Si-terminated RuSi(111) (caesium chloride type) covered by Y(0001)
functional: ML-r²SCAN+rVV10
remark: this method failed a lab check
W_sep: 3.6 J m⁻²

Mn (#217), dilute P impurity
functional: ML-DFT-r2SCAN
enthalpy of dissolution of the solute from its elemental form: -1.1 eV

ZrO2(001) (P4_2/nmc)/CdZnSe2(100) (P-4m2) [zincblende (110)]
functional: ML-r²SCAN+rVV10 with HSE06 band edges
valence band offset ΔEv (positive if lower in the substrate): -2.9 eV

amorphous In4Sb49Se47
functional: ML-r²SCAN+rVV10
remark: a learned potential made the glass
density ρ: 5.5 g cm⁻³